Surrogate-model predictions for real and hypothetical materials (not simulated directly).

With ML-r2SCAN, we obtain for La₃RuIr₃P₂ in P-62m a plasma frequency of 2.85 eV.

Calculations on In₄SbP₃ in Pmmm with ML-r²SCAN+rVV10 yield a plasma frequency of 3.10 eV.